Machine-learned estimates follow: all values approximate what the named method would give, and none is a calculation or measurement. Some random noise has been added.

What does ML-estimated HSE06 give for the binding energy of the first-neighbour pair formed by C occupying one O site and Y on the Ge sublattice in rutile GeO2 (remark: all defects neutral)? 1.0 eV.
Turning to P on the S sublattice next to an added N atom on top of the layer in monolayer MoS2 (remark: all defects neutral), the ML-estimated HSE06 pairwise binding energy amounts to about 1.54 eV.
Next is a pair of adjacent defects in InP comprising one Pt atom in place of a host In atom and the Cl-on-P substitution, where ML-estimated HSE06 puts the pairing energy (isolated neutral defects minus neutral pair, positive if bound) at 1.1 eV.
Going by ML-estimated HSE06, the pair binding energy (energy of the isolated neutral defects minus that of the neutral pair) for the Sc_i defect next to a single Au interstitial in ZnS should be about 2.2 eV.
Within the ML-estimated HSE06 approximation, the complex binding energy (sum of the two neutral formation energies minus that of the neutral pair) for one Au atom in an interstitial position directly beside Ru at an interstitial site in monoclinic ZrO2 takes the value 3.03 eV.
The ML-estimated HSE06 value of the neutral-pair binding energy for the Ti_i defect and the Ta_i defect side by side in polar orthorhombic HfO2 is 0.9 eV.
Method: ML-estimated HSE06; property: defect-pair binding energy; structure: the H interstitial paired with Mn substituting for Al at nearest-neighbour distance in Al2O3 (C2/m) (remark: all defects neutral); value: 1.1 eV.
The entry for a single Bi atom replacing N immediately neighbouring the Ga-on-Si substitution in Si3N4 (P63/m) records the ML-estimated HSE06 pair dissociation energy (energy needed to split the neutral pair into isolated neutral defects) as 2.4 eV.
The ML-estimated HSE06 functional places the binding energy (separated minus paired, all defects neutral) for a defect pair in monolayer MoTe2 with Sc on the Te sublattice next to one Cl atom adsorbed on the sheet at about 3.0 eV.
For an empty O lattice site next to substitutional Ta on the Ti site in anatase TiO2 (remark: all defects neutral), ML-estimated HSE06 gives the defect-defect binding energy as about -0.8 eV.
In the ML-estimated HSE06 description of Si occupying one O site directly beside the Hf_i defect in ZnO, the defect binding energy (pair and separate parts all uncharged, positive means bound) is 2.7 eV.
The ML-estimated HSE06 data give the defect-pair binding energy for Si3N4 with Au at an interstitial site sitting right next to the Si monovacancy (remark: all defects neutral) as 5.1 eV.
Our ML-estimated HSE06 estimate of the binding energy (separated minus paired, all defects neutral) for the defect formed when a vacancy left by a missing Ce atom captures an interstitial C atom in CeO2 is about 3.9 eV.
The value we adopt for the ML-estimated HSE06 pair binding strength (energy by which the neutral pair lies below its separate neutral constituents) of the first-neighbour pair formed by the Si vacancy and a single W atom replacing Zr in ZrSiO4 (I41/amd) is about 4.5 eV.
We report the ML-estimated HSE06 pair binding energy (neutral charge states, negative if unbound) for a single Al interstitial in the first coordination shell of the Sc_i defect in bulk 2H-MoS2 as 0.68 eV.
ML-estimated HSE06 puts the pairing energy (isolated neutral defects minus neutral pair, positive if bound) for a defect pair in zinc-blende GaAs with a vacant Ga site next to one Ti atom in place of a host Ga atom at 1.62 eV.
ML-estimated HSE06 pair binding energy (neutral charge states, negative if unbound) for a single C atom replacing S with one N atom adsorbed on the sheet as its nearest neighbour in monolayer WS2: 2.5 eV.
Using ML-estimated HSE06, we find that the pair binding strength (energy by which the neutral pair lies below its separate neutral constituents) for orthorhombic Si2N2O with substitutional Sn on the N site sitting right next to the N vacancy is 2.92 eV.
